Rough figures, taken from calculations and perturbed at random

formula  space group  case  theory  remark  result
wurtzite GaN  P63mc  vacancy on the N site beside substitutional C on the Ga sublattice  approximate HSE06  C_Ga–v_N can rearrange into a lower defect  stabilization energy of the pair in C_Ga(+1) + v_N(+3) → C_Ga–v_N(+4) 1.17 eV
monoclinic HfO2  -  Ba on Hf's site next to Ta on Hf's site  approximate HSE06  the host may rearrange around Ba_Hf–Ta_Hf(+1); the host may rearrange around Ba_Hf(0)  reaction energy gain for Ba_Hf(0) + Ta_Hf(+1) → Ba_Hf–Ta_Hf(+1) 0.59 eV